Estimates for ideal, clean interfaces

We ran ML-predicted r2SCAN+rVV10 on cubic PtAl(111) grown on tetragonal FePd(101) and found that its work of separation is 3.37 J/m².